Estimated by a model fitted to DFT

## sinoite-type Si2N2O(010)–Al(001) interface
ML-estimated r²SCAN+rVV10 results
remark: this method failed its lab check
work of separation (WoS): 1.76 J m⁻²

## I-42m Cu2CdSiTe4(001) on F-43m GaSb(100)
ML-estimated r²SCAN+rVV10 results
work of interfacial separation: 1.21 J m⁻²